monoclinic Nb4Mo2Al3C3 (niobium molybdenum aluminum carbide) [C2/c], (110) surface plane
functional: ML-RPBE
RPBE ΔE_ads(*O): -1.81 eV

(110) cubic intermetallic CaAuBi surface [F-43m]
functional: ML-r²SCAN+rVV10
workfunction: 3.59 eV

amorphous Co-Fe-Mn (41 at.% Fe and 15 at.% Mn, balance Co)
functional: ML-r2SCAN
remark: a learned potential made the glass
density: 7.92 g/cc

amorphous hafnium tantalum aluminum oxide (Hf0.49Ta0.31Al0.2O2.055)
functional: ML-r²SCAN+rVV10
remark: a learned potential made the glass
density: 7.99 g/cc